Rough figures, taken from calculations and perturbed at random.

The entry for GaAs0.0625Sb0.9375/In0.875Ga0.125As on GaSb(001) records the approximate HSE06+SOC electron barrier from the first layer into the second as -0.93 eV.
The predicted electron barrier from the first layer into the second for the In<sub>0.0625</sub>Al<sub>0.75</sub>Ga<sub>0.1875</sub>Sb/In<sub>x</sub>Ga<sub>1−x</sub>Sb (x = 0.375) heterojunction on a (110) AlSb substrate, using approximate HSE06+SOC, is -0.74 eV.
The approximate HSE06+SOC value of the electron barrier from the first layer into the second for the In<sub>0.625</sub>Al<sub>0.375</sub>As<sub>0.75</sub>Sb<sub>0.25</sub>/AlAs<sub>1−x</sub>Sb<sub>x</sub> (x = 0.8125) heterojunction on a (001) GaSb substrate is about 0.70 eV.
According to approximate HSE06+SOC, the electron barrier from the first layer into the second for the In<sub>0.9375</sub>Ga<sub>0.0625</sub>As<sub>0.875</sub>P<sub>0.125</sub>/In<sub>0.4375</sub>Ga<sub>0.5625</sub>As<sub>0.75</sub>P<sub>0.25</sub> heterojunction on a (001) InP substrate equals about 0.10 eV.
For the electron barrier from the first layer into the second for the In<sub>x</sub>Ga<sub>1−x</sub>As (x = 0.5625)/GaAs<sub>1−x</sub>Sb<sub>x</sub> (x = 0.3125) heterojunction on a (001) InP substrate, the approximate HSE06+SOC value is about 0.24 eV.
System: CdS0.25Se0.75/Hg0.3125Cd0.6875Se on ZnTe(001); functional: approximate HSE06+SOC; electron barrier from the first layer into the second: about -0.70 eV.
The approximate HSE06+SOC prediction for the electron barrier from the first layer into the second of GaAs/In0.0625Al0.9375As0.75P0.25 on GaAs(001) is about 0.03 eV.
Note on the In<sub>x</sub>Ga<sub>1−x</sub>P (x = 0.25)/ZnSe<sub>1−x</sub>Te<sub>x</sub> (x = 0.1875) heterojunction on a (110) Ge substrate (remark: this method failed a lab check: barrier for electrons): electron barrier from the first layer into the second with approximate HSE06+SOC is about 0.0 eV.
In approximate HSE06+SOC, the electron barrier from the first layer into the second associated with the In<sub>x</sub>Al<sub>1−x</sub>P (x = 0.5625)/Zn<sub>x</sub>Cd<sub>1−x</sub>S (x = 0.5) heterojunction on a (110) Ge substrate (remark: this method failed a lab check: barrier for electrons) is about -0.5 eV.
What does approximate HSE06+SOC give for the electron barrier from the first layer into the second of the MgS<sub>1−x</sub>Te<sub>x</sub> (x = 0.4375)/Hg<sub>x</sub>Mg<sub>1−x</sub>Se (x = 0.3125) heterojunction on a (001) ZnTe substrate? -1.20 eV.
[approximate HSE06+SOC] The electron barrier from the first layer into the second for the In<sub>x</sub>Ga<sub>1−x</sub>As (x = 0.75)/In<sub>0.8125</sub>Ga<sub>0.1875</sub>As<sub>0.125</sub>P<sub>0.875</sub> heterojunction on a (001) InP substrate is about 0.6 eV.
Question: For the Hg<sub>x</sub>Cd<sub>1−x</sub>Te (x = 0.5)/CdTe heterojunction on a (001) CdTe substrate, what is the electron barrier from the first layer into the second in approximate HSE06+SOC? Answer: about 0.38 eV.
At the approximate HSE06+SOC level, the electron barrier from the first layer into the second for the Al<sub>0.75</sub>Ga<sub>0.25</sub>As<sub>0.75</sub>Sb<sub>0.25</sub>/Ge heterojunction on a (110) Ge substrate (remark: this method failed a lab check: barrier for electrons) is 0.20 eV.
With the approximate HSE06+SOC functional, the electron barrier from the first layer into the second for CdS0.0625Se0.9375/AlSb on Zn0.5625Mg0.4375Te(110) (remark: this method failed a lab check: barrier for electrons) works out to about 1.43 eV.
System: the In<sub>0.25</sub>Al<sub>0.75</sub>As<sub>0.1875</sub>P<sub>0.8125</sub>/AlAs<sub>1−x</sub>P<sub>x</sub> (x = 0.6875) heterojunction on a (110) GaAs substrate; functional: approximate HSE06+SOC; electron barrier from the first layer into the second: about 0.14 eV.
